Crystal; Symmetry; System; Functional; Result
rhombohedral TlNaPb2Cl6; R3; -; ML-r²SCAN+rVV10 shifted to the HSE06 gap; c-axis refractive index at 589 nm 2.00
orthorhombic NaLaSc2S4; Cmmm; -; ML-r²SCAN; solar energy absorption of an opaque layer 57.2 %
CuGa2VN4; Pmn21; -; ML-r²SCAN with spin–orbit coupling; valence-band spin-splitting constant 0.0796 eV Å
orthorhombic Ba2CeThAs4; Imma; -; ML-r²SCAN+rVV10 shifted to the HSE06 gap; threshold energy for direct absorption of 1 per micrometer 0.97 eV
trigonal AgCaGaF6; P-31c; at 300 K; ML-r²SCAN; frequency at 50% cumulative lattice thermal conductivity 45.0 cm^-1
monoclinic MgAlBO4; Cm; -; ML-r²SCAN; non-SOC r2SCAN band gap 5.89 eV
monoclinic Sr3Au3Tl8; C2/m; -; ML-r²SCAN; solar energy absorption of an opaque layer 31.2 %
triclinic BHfO3; P1; -; ML-r²SCAN+U and HSE06; longitudinal piezoelectric d constant maximised over direction 4.7 pC/N